Machine-learning estimates, not calculations

formula	functional	work of interfacial separation [J m-2]
LaLuO₃ (100) [Pnma]/Mg₂GeO₄ (110) [Fd3̄m] interface	surrogate r²SCAN+rVV10	2.98